Estimated by a model fitted to DFT

surrogate HSE06 predicts that Cl on the Si site paired with O at a Si site in 4H-SiC (space group P63mc) (remark: shallow levels aren't counted) has a location of ε(0/-1) above the valence band edge of 2.46 eV.
estimated HSE06 gives Mn on the Si sublattice in the first coordination shell of one As atom in place of a host Si atom in zircon, ZrSiO4 (remark: shallow levels aren't counted) a 0/-1 charge-state transition energy above the VBM of 3.71 eV.
ML-estimated HSE06 predicts that selenium on the phosphorus site next to titanium at an indium site in zinc-blende InP (remark: shallow levels aren't counted) has a location of ε(+2/+1) above the valence band edge of 0.47 eV.
surrogate HSE06 predicts that a vacancy on the Si sublattice next to substitutional Li on the Si site in Si2N2O (space group Cmc21) (remark: shallow levels aren't counted) has a transition level above valence band (0/-1) of 1.84 eV.
ML-predicted HSE06 predicts that a complex of an Al_Ti substitution and sulfur on the oxygen site in rutile (TiO2) (remark: shallow levels aren't counted) has a position of the +7/+5 level above the VBM of 0.58 eV.
estimated HSE06 gives Nb on Ga's site next to Sn on Ga's site in β-Ga2O3 (remark: shallow levels aren't counted) a ε(+3/+2) − E_V of 2.46 eV.
ML-predicted HSE06 gives As on O's site next to interstitial Cr in monoclinic HfO2 (remark: shallow levels aren't counted) an energy of the +6/+5 transition above the valence band top of 1.4 eV.
ML-predicted HSE06 gives a hafnium atom occupying a zinc site paired with scandium replacing a zinc atom in zinc-blende ZnS (remark: shallow levels aren't counted) a E(+2/+1) − E_VBM of 2.04 eV.
surrogate HSE06 predicts that Sr substituting for La beside As substituting for O in hexagonal La2O3 (remark: shallow levels aren't counted) has a 0/-1 charge-state transition energy above the VBM of 2.69 eV.
estimated HSE06 gives a Sr_Ga substitution beside Sr replacing a Ga atom in wurtzite GaN (remark: shallow levels aren't counted) a 0/-1 charge-state transition energy above the VBM of 0.77 eV.
surrogate HSE06 gives Sc occupying one Hf site adjacent to the Zr_Hf substitutional defect in hafnon, HfSiO4 (remark: shallow levels aren't counted) a -1/-2 ionization level above the VBM of 6.43 eV.
ML-estimated HSE06 predicts that a complex of Be on the Si site and Na replacing a Ge atom in zinc-blende SiGe (space group F-43m) (an ordered alloy) (remark: shallow levels aren't counted) has a transition level above valence band (+1/0) of 0.03 eV.
estimated HSE06 predicts that a Sn_Al substitution paired with a V_O vacancy in α-Al2O3 (remark: shallow levels aren't counted) has a -2/-3 ionization level above the VBM of 7.76 eV.
surrogate HSE06 gives the B_Mg-La_Mg pair in rock-salt MgO (remark: shallow levels aren't counted) a location of ε(-1/-3) above the valence band edge of 6.4 eV.
ML-predicted HSE06 gives C substituting for O as a nearest neighbour of the C-on-O substitution in wurtzite ZnO (remark: shallow levels aren't counted) a transition level above valence band (+4/+3) of 0.17 eV.
ML-predicted HSE06 predicts that one Sc atom in place of a host Al atom and Sn at a site normally held by Al side by side in wurtzite AlN (remark: shallow levels aren't counted) has a ε(+1/-1) referenced to the valence band edge of 4.36 eV.
estimated HSE06 predicts that a single Mn interstitial and Ga on the Y sublattice on neighbouring sites in cubic Y2O3 (remark: shallow levels aren't counted) has a thermodynamic charge transition level (+3/+2) from the valence band of 1.82 eV.
surrogate HSE06 predicts that an extra H atom between lattice sites next to Fe occupying one Si site in beta-Si3N4 (space group P63/m) (remark: shallow levels aren't counted) has a transition level for +1/0 relative to the VBM of 0.3 eV.
surrogate HSE06 gives a complex of antimony replacing a zinc atom and tin replacing a zinc atom in zinc-blende ZnSe (remark: shallow levels aren't counted) a E(+3/+1) − E_VBM of 1.19 eV.
estimated HSE06 gives a complex of F on the S site and substitutional Se on the S sublattice in 2H-MoS2 (space group P63/mmc) (remark: shallow levels aren't counted) a +1/0 level, VBM-referenced of 0.54 eV.
ML-predicted HSE06 predicts that the first-neighbour pair formed by a single Ag atom replacing Zr and Y substituting for Hf in Hf0.5Zr0.5O2 in hafnia's polar orthorhombic form, with Hf and Zr in alternate (001) planes (remark: shallow levels aren't counted) has a position of the +1/0 level above the VBM of 0.5 eV.
ML-predicted HSE06 gives a nearest-neighbor pair of a H_i interstitial and In substituting for C in cubic diamond (C) (remark: shallow levels aren't counted) a transition level for -1/-2 relative to the VBM of 4.99 eV.
ML-predicted HSE06 predicts that a nearest-neighbor pair of substitutional P on the Zr sublattice and Ga at a Zr site in monoclinic ZrO2 (space group P21/c) (remark: shallow levels aren't counted) has a (+2/+1) level measured from the valence band maximum of 0.53 eV.
surrogate HSE06 predicts that the O-on-N substitution paired with Ti occupying one B site at nearest-neighbour distance in bulk hexagonal BN (remark: shallow levels aren't counted) has a -1/-2 ionization level above the VBM of 5.45 eV.